Surrogate-model predictions

crystal	symmetry	system	functional	result
polar orthorhombic HfO2	-	first-neighbour pair formed by the Mo-on-Hf substitution and As substituting for Hf	ML-predicted HSE06	energy gain upon As_Hf(-3) + Mo_Hf(-4) → As_Hf–Mo_Hf(-7) -0.73 eV
rhombohedral LaAlO3	R-3c	1NN complex of Hf substituting for La with Na at a site normally held by Al	estimated HSE06	binding energy (positive if they attract) (Fermi level at mid-gap) 0.74 eV
zinc-blende SiC	-	complex of a Fe_C substitution and Na at a C site	surrogate HSE06	energy gain upon Fe_C(+1) + Na_C(0) → Fe_C–Na_C(+1) 1.8 eV
wurtzite GaN	-	Y on Ga's site next to a vacancy of N	ML-estimated HSE06	energy released by the reaction Y_Ga(0) + v_N(-1) → Y_Ga–v_N(-1) 0.94 eV
baddeleyite (ZrO2)	-	Cl_i defect next to the Sc-on-Zr substitution	surrogate HSE06	binding energy (positive if they attract) (Sc_Zr(0) + Cl_i(+2) → Sc_Zr–Cl_i(+2)) 0.94 eV
α-quartz SiO2	-	Li interstitial beside a P_Si substitution	estimated HSE06	equilibrium binding energy at the conduction band's bottom 0.44 eV
c-Si	-	extra Be atom between lattice sites and one As atom in place of a host Si atom on neighbouring sites	ML-predicted HSE06	charge-neutral pair binding energy 0.29 eV
rutile SnO2	-	nearest-neighbour configuration of the Mg-on-Sn substitution and interstitial Na	ML-predicted HSE06	fixed-charge binding energy for Mg_Sn(-1) + Na_i(+1) → Mg_Sn–Na_i(0) 0.9 eV
litharge-type SnO	-	As_Sn-V_O complex	ML-predicted HSE06	stabilization energy of the pair in As_Sn(+1) + v_O(+2) → As_Sn–v_O(+3) 0.04 eV
wurtzite AlN	-	substitutional phosphorus on the nitrogen sublattice next to a Sc_Al substitution	surrogate HSE06	energy lowering upon pairing, P_N(0) + Sc_Al(0) → P_N–Sc_Al(0) -0.1 eV
zinc-blende InP	-	P on the In sublattice in the first coordination shell of C on the In sublattice	ML-estimated HSE06	binding energy (positive if they attract) (C_In(-1) + P_In(0) → C_In–P_In(-1)) 0.92 eV
bulk hexagonal BN	-	vacancy of B next to interstitial Fe	ML-estimated HSE06	fixed-charge binding energy (q = -2) 4.89 eV
zinc-blende GaAs	-	Ta substituting for Ga as a nearest neighbour of the F-on-As substitution	surrogate HSE06	complex binding energy with E_F at the valence band's top -0.58 eV
wurtzite BeO	-	In atom occupying a Be site next to substitutional Li on the Be sublattice	ML-predicted HSE06	energy released by the reaction In_Be(+1) + Li_Be(0) → In_Be–Li_Be(+1) 0.22 eV
alpha-Al2O3	-	zirconium replacing an aluminum atom beside strontium at an aluminum site	surrogate HSE06	association energy for Sr_Al(-1) + Zr_Al(-1) → Sr_Al–Zr_Al(-2) -0.02 eV
beta-Si3N4	-	Be in place of one Si atom next to Sn in place of one Si atom	ML-estimated HSE06	binding energy (positive if they attract) (Fermi level at mid-gap) 0.13 eV
cubic Y2O3	-	one N atom in place of a host O atom adjacent to C at a site normally held by Y	ML-HSE06	defect-pair binding energy for C_Y(+1) + N_O(+3) → C_Y–N_O(+4) 2.41 eV
InGaZnO4	P2/m	Ge-on-Zn substitution and a single O vacancy on neighbouring sites, an ordered alloy	estimated HSE06	energy released by the reaction Ge_Zn(+2) + v_O(+2) → Ge_Zn–v_O(+4) -1.39 eV
cuprite Cu2O	-	Be_Cu-Re_Cu complex	estimated HSE06	fixed-charge binding energy for Be_Cu(0) + Re_Cu(+1) → Be_Cu–Re_Cu(+1) 0.44 eV
beta-Ga2O3	C2/m, monoclinic	complex formed by vanadium in an interstitial position and Cl in an interstitial position	ML-predicted HSE	binding energy (n-type limit, EF = Ec, isolated defects minus complex) 0.83 eV
Hf0.5Zr0.5O2 in hafnia's polar orthorhombic form, with Hf and Zr in alternate (001) planes	-	Re_Zr-Ti_Hf complex	surrogate HSE06	stabilization energy of the pair in Re_Zr(-2) + Ti_Hf(-2) → Re_Zr–Ti_Hf(-4) -0.26 eV
wurtzite ZnO	-	Ni interstitial beside substitutional B on the Zn sublattice	ML-predicted HSE06	binding energy (attraction positive) for B_Zn(+1) + Ni_i(+2) → B_Zn–Ni_i(+3) -0.43 eV
tetragonal SrTiO3	-	As_O-Na_Sr pair	surrogate HSE06	binding energy (positive if they attract) (As_O(+7) + Na_Sr(-1) → As_O–Na_Sr(+6)) 0.9 eV
CaF2	Fm-3m	nearest-neighbor pair of Zn in place of one Ca atom and substitutional Ni on the Ca sublattice	surrogate HSE06	defect-pair binding energy for Ni_Ca(-1) + Zn_Ca(0) → Ni_Ca–Zn_Ca(-1) 0.42 eV
rock-salt MgO	-	Sc_Mg substitutional defect and Be at a site normally held by Mg side by side	ML-predicted HSE06	complex binding energy for total charge +1 0.21 eV